{"compound": "Cd2SiGeAs2P2", "space_group": "I-4, no. 82", "method": "ML-HSEsol", "estimated E_gap [eV]": 1.58}
{"compound": "Ac4Sc2GaN7", "space_group": "P4_2/mnm, no. 136", "method": "ML-GW (G₀W₀@r2SCAN)", "estimated E_gap [eV]": 1.73}
{"compound": "LiBaLaIrO6", "space_group": "F-43m, no. 216", "method": "ML-DD-r2SCANH", "estimated E_gap [eV]": 1.88}
{"compound": "AsPoCl", "space_group": "P6_3mc, no. 186", "method": "ML-DFT-HSE06", "estimated E_gap [eV]": 1.07}
{"compound": "Ra12CoRh3O28", "space_group": "P1, no. 1", "method": "ML-DFT-HSE06", "estimated E_gap [eV]": 0.69}
{"compound": "Ga3SbAs2", "space_group": "Cc, no. 9", "method": "ML-DFT-HSE06", "estimated E_gap [eV]": 1.12}
{"compound": "Ti11H13BrO", "space_group": "P2_1, no. 4", "method": "ML-DFT-HSE06", "estimated E_gap [eV]": 0.06}
{"compound": "Te5(AsO4)3F", "space_group": "P6_3/m, no. 176", "method": "ML-DFT-HSE06", "estimated E_gap [eV]": 4.03}
{"compound": "Cs2K2LaCuOsCl12", "space_group": "P-1, no. 2", "method": "an ML model of an optimally tuned hybrid with spin-orbit coupling", "estimated E_gap [eV]": 2.91}
{"compound": "K3La(BH4)6", "space_group": "P2_1/c, no. 14", "method": "ML-DFT-HSE06", "estimated E_gap [eV]": 6.94}
{"compound": "CsKBiAu", "space_group": "P2/c, no. 13", "method": "ML-DFT-HSE06", "estimated E_gap [eV]": 1.36}
{"compound": "Na2NpTeO7", "space_group": "Ama2, no. 40", "method": "ML-DFT-HSE06", "estimated E_gap [eV]": 3.26}
{"compound": "Na8HfGe6O18", "space_group": "R-3m", "method": "ML-DFT-HSE06", "estimated E_gap [eV]": 4.78}
{"compound": "Ba3Nd2Co2Bi10Pt3Au5", "space_group": "R-3m, no. 166", "method": "ML-DFT-HSE06", "remark": "4f levels left out", "estimated E_gap [eV]": 0.00}
{"compound": "MoSeO", "space_group": "P6_3mc, no. 186", "method": "ML-DFT-HSE06", "estimated E_gap [eV]": 1.45}
{"compound": "C4H14O8P2Zn", "space_group": "C2/c, no. 15", "method": "ML-PBE0", "estimated E_gap [eV]": 7.84}
{"compound": "Cs2Pd(IO3)6", "space_group": "R-3, no. 148", "method": "ML-DFT-HSE06", "estimated E_gap [eV]": 3.44}
{"compound": "InGaAg2Ge2Te3Se3", "space_group": "P21/m", "method": "ML-DFT-HSE06", "estimated E_gap [eV]": 0.91}
{"compound": "Hg3MoO6", "space_group": "P-1, no. 2", "method": "ML-DFT-HSE06", "estimated E_gap [eV]": 2.41}
{"compound": "Li2Y2W3SO16", "space_group": "P1, no. 1", "method": "ML-DD-r2SCANH with spin-orbit coupling", "estimated E_gap [eV]": 6.38}
{"compound": "Ru2SiCa2", "space_group": "Pnma", "method": "ML-DFT-HSE06", "estimated E_gap [eV]": 0.00}
{"compound": "Ca2EuV2O8", "space_group": "R-3m, no. 166", "method": "ML-DFT-HSE06", "estimated E_gap [eV]": 1.47}
{"compound": "La2BiAsSe2", "space_group": "P2_1/m, no. 11", "method": "ML-DFT-HSE06", "estimated E_gap [eV]": 0.00}
{"compound": "Ca5Sb2O2", "space_group": "P4/mmm, no. 123", "method": "ML-evGW0", "estimated E_gap [eV]": 2.00}